Properties predicted by machine learning for known or invented materials.

Compound & Space group & System & Method & Remark & Result \\
\hline
orthorhombic Ba₃Se₃Al₂(010) slab & Cmcm, #63 & - & ML-RPBE & - & E_ad of C using RPBE 3.66 eV \\
monoclinic V₂O₃(SeO₃)₂ & P2₁/c, #14 & molybdenum-for-vanadium substitution & ML-DD-RSH-CAM & further charges may be stable & (0/+1) level relative to the valence band maximum 2.45 eV \\
monolayer GaSe on TiN(110) & - & - & ML-r2SCAN+rVV10 with HSE06 band edges & this method failed a lab check & Schottky barrier height for electrons 0.90 eV \\
Li2ZnSnTe4 & I-42m & Li migration by the interstitial mechanism, path: the easiest & ML-r2SCAN+rVV10 on a learned potential's paths & - & E_m 0.37 eV \\
amorphous Y1O0.91N0.39 on SiGe & - & - & ML-r2SCAN with hybrid band edges & a learned potential made the glass; this method failed a lab check & electron tunneling barrier 1.22 eV \\
Ti₂CCl₂/MoTe₂ monolayer & - & - & ML-r2SCAN+rVV10 with HSE06 band edges & this method failed a lab check & Schottky barrier height for electrons 0.96 eV \\
tetragonal MoB(001) grown on monoclinic Co₂Al₉(001) & - & - & ML-r2SCAN+rVV10 & this method failed a lab check & separation work 3.69 J m⁻² \\
bilayer GeBi2Te4 & - & - & ML-r2SCAN+rVV10 & this method failed a lab check & interfacial work of separation 0.314 J m⁻² \\